At the ML-r2SCAN meta-GGA level, SrNi12 (I4/mmm) shows a predicted electronic band gap of 0.00 eV. At the ML-HSE06 + spin-orbit coupling level, an In0.5625Al0.125Ga0.3125As/Al0.9375In0.0625As heterostructure, strained to InP (001) (remark: this method failed a lab check) shows a valence band offset of In0.5625Al0.125Ga0.3125As with respect to In0.0625Al0.9375As of 0.30 eV. At the ML-r2SCAN+rVV10 level, melt-quenched amorphous Zr-W-O (cation ratio Zr:W = 69:31) (remark: a learned potential made the glass) shows a formation energy E_f of -3.12 eV/atom. According to ML-r2SCAN+rVV10, CsYS2 (R-3m) (absolute temperature 300 K) has a κ_L (isotopically pure) of 4.2 W m-1 K-1. At the ML-r2SCAN meta-GGA level, the neutral sulfur vacancy (V_S) in Ni2GaS3 (Pnma) (μ_S at the S-rich limit) shows a defect formation energy of 2.63 eV. At the ML-r2SCAN meta-GGA level, a neutral Sb vacancy in Sb4Cr3Mg20 (Pm-3n) (Sb-rich) shows a defect formation energy of 2.62 eV. According to ML-r2SCAN+U, TaGeO4 (P21/c) (absolute temperature 300 K) has a κ_L (isotopically pure) of 4.9 W m-1 K-1. At the ML-r2SCAN meta-GGA level, HfGe3O8 (P-3m1) (remark: without LO-TO splitting) shows a highest phonon wavenumber at q = 0 (without LO–TO splitting) of 831 1/cm. At the ML-r2SCAN with HSE06 band edges level, the AlGaN2(000-1)/InBi interface (remark: this method failed a lab check) shows a φ_Bn of 2.76 eV. According to ML-HSE06 + spin-orbit coupling, an Al0.75In0.25P/In0.25Ga0.75As0.6875P0.3125 heterostructure, strained to GaAs (110) (remark: this method failed a lab check) has a valence band offset of In0.25Al0.75P with respect to In0.25Ga0.75As0.6875P0.3125 of -0.77 eV. At the ML-r2SCAN meta-GGA level, a-Al2O3 with a largely disordered ZrZn metal gate (remark: a learned potential made the glass) shows an unrelaxed W_ad of 3.07 J m-2. At the ML-r2SCAN meta-GGA level, the (10-1) facet of bismuth manganite (P21/c) shows a specific surface energy of 0.74 J m-2. According to ML-HSE06 + spin-orbit coupling, a Ga0.3125Al0.6875N/Zn0.9375Cd0.0625O heterostructure, strained to Cd0.125Zn0.875O (0001) (remark: this method failed a lab check) has a conduction band offset of Cd0.0625Zn0.9375O with respect to Al0.6875Ga0.3125N of -1.21 eV. According to ML-r2SCAN+rVV10, averaged at 300 K, FeTiSnO6 (P2) has a mean hole effective mass m_h* of 2.61 m0. At the ML-r2SCAN meta-GGA level, Fe9Al (P-6m2) shows a K_0 of 159 GPa. According to ML-HSE06 + spin-orbit coupling, an Al0.3125In0.6875As/InP0.1875As0.8125 heterostructure, strained to GaSb (001) (remark: this method failed a lab check) has a valence band offset of In0.6875Al0.3125As with respect to InAs0.8125P0.1875 of -0.01 eV. According to ML-r2SCAN+rVV10, K2MgGa2Bi2Sb8 (Pmn21) has a shear elastic modulus of 15.9 GPa. At the ML-r2SCAN+rVV10 with HSE06 band edges level, the oxygen vacancy (V_O) in hafnium tungstate (P-31c) (Δμ at the growth limit of lowest defect ΔH_f) (remark: further charges may be stable) shows a formation energy with the Fermi level at midgap of 1.30 eV. At the ML-HSE06 hybrid DFT level, a sulfur-on-germanium antisite defect (S_Ge) in Ag2GeS3 (Cmc21) (remark: further charges may be stable) shows an ε(0/−) − E_v of 0.96 eV. At the ML-r2SCAN+rVV10 level, Na2HgGeS4 (I-4) shows a ΔE_f of -0.79 eV/atom. According to ML-r2SCAN meta-GGA, TaTiSb2Pd12 (Cmcm) has a predicted electronic band gap of 0.00 eV. At the ML-r2SCAN with HSE06's shift level, melt-quenched amorphous B-La-Ti-Zr-O (cation ratio B:La:Ti:Zr = 65:22:10:3) (remark: a learned potential made the glass; this method failed a lab check) shows a predicted band gap energy by the Tauc method of 4.59 eV. According to ML-r2SCAN with HSE06's shift, glassy Lu0.49Si0.43Zr0.08OxNy (N/(N+O) = 0.2) (remark: a learned potential made the glass; this method failed a lab check) has a predicted band gap energy by the Tauc method of 4.46 eV. At the ML-r2SCAN+U level, FeCr3(PO4)4 (Pm) shows an effective mass of holes of 6.3 m0. According to ML-r2SCAN meta-GGA, SrCu4P2 (R-3m) has a shear elastic modulus of 32.5 GPa. At the ML-r2SCAN meta-GGA level, KSF5 (Pbcm) shows a K_0 of 15.2 GPa. According to ML-r2SCAN+rVV10 with HSE06 band edges, a VN(100) contact to ZrS2 monolayer (remark: this method failed a lab check) has a φ_Bn of 0.31 eV. According to an ML model of a dielectric-dependent hybrid + spin-orbit coupling, a KNbO3/BiScO3 heterostructure, strained to PrScO3 (001) (remark: this method failed a lab check) has a conduction band offset of BiScO3 with respect to KNbO3 of 1.20 eV. At the ML-r2SCAN meta-GGA level, a-Al2O3 with a crystalline Nb3HfC4 metal gate (remark: a learned potential made the glass; this method failed a lab check) shows an EWF of 3.99 eV. According to ML-r2SCAN with HSE06 band edges, the sulfur vacancy (V_S) in Ag2Ga2SeS3 (C2) (Δμ at the growth limit of lowest defect ΔH_f) (remark: further charges may be stable) has a formation energy with the Fermi level at midgap of 1.52 eV. According to ML-r2SCAN with HSE06 band edges, the AlN(000-1)/ScGa interface (remark: this method failed a lab check) has a φ_Bn of 2.05 eV. At the ML-r2SCAN+U level, MgCd4O8 (C2) shows an effective mass of holes of 2.84 m0.